Estimates, from a fitted model

# ML-estimated formation enthalpy [eV/atom]; ML-estimated average atomic volume [Å³ per atom]; ML-estimated highest phonon frequency [cm-1]; ML-estimated heat conductivity [W/m·K]
SnPF: -1.19, 20.0, 450, 5.5
Rb$_{2}$NaLaCl$_{6}$: -2.44, 31.8, 260, 0.79
Y3H8: -0.65, 9.96, 1500, 5.7
CaMo$_{2}$P$_{2}$S$_{12}$: -0.65, 24.2, 660, 1.64
TiW$_{3}$ (space group Fm-3m): -0.06, 15.94, 300, 77
LuSn$_{2}$: -0.57, 24.9, 170, 24.2
Ce$_{3}$Ge$_{7}$PbO$_{21}$: -2.39, 13.19, 870, 3.44
N11O3: 0.42, 14.59, 2400, 2.24
SiAg$_{8}$Se$_{6}$: -0.23, 21.9, 390, 0.247
Ta$_{1.8}$V$_{0.2}$Sn$_{2}$O$_{7}$: -2.44, 14.08, 900, 1.60
Cs$_{3}$P (space group P6$_{3}$/mmc): -0.38, 44.0, 170, 0.492
Zn$_{2}$Sn: -0.01, 20.9, 160, 51
Y$_{2}$Sn$_{9}$Mo$_{5}$O$_{25}$: -2.06, 15.88, 860, 2.30
K$_{0.62}$Cs$_{0.38}$F: -2.93, 21.9, 200, 1.45
Nd$_{2}$Sn$_{2}$S$_{7}$: -1.40, 22.1, 350, 1.06
Tl$_{3}$RhF$_{6}$: -1.83, 17.97, 490, 0.57
TaTmO$_{4}$: -3.57, 12.04, 820, 2.88
RbAlH2CO5 (space group Imma): -2.05, 11.36, 3100, 1.57
Au$_{2}$Sn: -0.12, 19.47, 160, 27.6
Co5Bi3O12: -1.31, 12.27, 750, 3.67
Zr$_{6}$Ta$_{2}$Rh$_{3}$: -0.52, 19.29, 230, 6.1
WTi$_{2}$Se$_{6}$: -0.93, 21.3, 320, 3.22
Rb$_{6}$Bi$_{4}$O$_{9}$ (space group P-1): -1.48, 22.5, 600, 1.08
Ta$_{3}$I$_{8}$ (space group R-3m): -0.53, 33.5, 220, 1.10